Calculated results with some random noise added

Calculations on the vacancy–Hf complex (V_Al–Hf_Al) in sapphire (aluminum oxide) with approximate HSE06 (remark: v_Al can rearrange into a lower defect) yield an E_b (energy cost of separating the pair) for neutral defects of 6.78 eV.
Calculations on Si on Zn's site next to Sn on Zn's site in wurtzite ZnO in P63mc with approximate HSE06 (remark: Si_Zn–Sn_Zn(+4) may not be converged) yield an E_b (energy cost of separating the pair) for Si_Zn•• + Sn_Zn•• → (Si_Zn–Sn_Zn)•••• of -1.67 eV.
With approximate HSE06, we obtain for Sc on Hf's site next to Ti on Hf's site in HfO2 in Pca21 an E_b (energy cost of separating the pair) for Sc_Hf′ + Ti_Hf′′ → (Sc_Hf–Ti_Hf)′′′ of -0.74 eV.
With approximate HSE06, we obtain for N on O's site next to Ti on Hf's site in HfZrO4 in Pc (an ordered alloy) an E_b (energy cost of separating the pair) for N_O′ + Ti_Hf′ → (N_O–Ti_Hf)′′ of -0.2 eV.
Calculations on the P–F complex (P_C–F_C) in 4H-silicon carbide in P6₃mc, hexagonal with approximate HSE06 yield an E_b (energy cost of separating the pair) for F_C′ + P_C• → (F_C–P_C)× of 1.55 eV.
With approximate HSE06, we obtain for the Ge–B complex (Ge_Si–B_Si) in alpha-quartz silica in P3₂21, trigonal an E_b (energy cost of separating the pair) for B_Si• + Ge_Si× → (B_Si–Ge_Si)• of 0.11 eV.
Calculations on the Zn–Ca complex (Zn_Ga–Ca_Ga) in wurtzite gallium nitride with approximate HSE06 yield an E_b (energy cost of separating the pair) for neutral defects of 0.28 eV.
Calculations on the H–O complex (Hᵢ–O_S) in molybdenite (molybdenum disulphide) in P6₃/mmc, hexagonal with approximate HSE06 yield an E_b (energy cost of separating the pair) for Fermi energy at mid-gap of 1.28 eV.
With approximate HSE06, we obtain for the Cl–Sb complex (Clᵢ–Sb_Si) in c-silicon an E_b (energy cost of separating the pair) for Sb_Si• + Clᵢ× + e⁻ → (Sb_Si–Clᵢ)× of 0.22 eV.
Calculations on the vacancy–Ca complex (V_Al–Ca_La) in rhombohedral LAO with approximate HSE06 (remark: the host may rearrange around Ca_La–v_Al(0); the host may rearrange around v_Al(+1)) yield an E_b (energy cost of separating the pair) for Ca_La′ + V_Al• → (Ca_La–V_Al)× of 1.38 eV.
Calculations on W on In's site next to a vacancy of Zn in InGaZnO4 in P2/m (an ordered alloy) with approximate HSE06 (remark: W_In(+3) may not be converged) yield an E_b (energy cost of separating the pair) for W_In••• + V_Zn′ → (W_In–V_Zn)•• of 1.49 eV.
Calculations on F on O's site next to La on Zr's site in ZrSiO4 in I41/amd with approximate HSE06 yield an E_b (energy cost of separating the pair) for F_O• + La_Zr× → (F_O–La_Zr)• of 0.16 eV.
Calculations on the Y–Hf complex (Y_Al–Hf_Al) in 2H-aluminum nitride with approximate HSE06 yield an E_b (energy cost of separating the pair) for neutral defects of 0.64 eV.
With approximate HSE06, we obtain for the N–Ga complex (N_Ge–Ga_Ge) in diamond-cubic germanium in Fd3̄m, cubic an E_b (energy cost of separating the pair) for neutral defects of 1.68 eV.
Calculations on the Y–Sc complex (Y_Zr–Sc_Zr) in m-zirconium dioxide with approximate HSE06 (remark: the host may rearrange around Sc_Zr–Y_Zr(0)) yield an E_b (energy cost of separating the pair) for neutral defects of 1.3 eV.
Calculations on the H–vacancy complex (Hᵢ–V_Ge) in zinc blende SiGe (modeled as an ordered alloy) with approximate HSE06 (remark: v_Ge–H_i(0) can rearrange into a lower defect; v_Ge(-1) can rearrange into a lower defect) yield an E_b (energy cost of separating the pair) for V_Ge′ + Hᵢ• → (V_Ge–Hᵢ)× of 2.63 eV.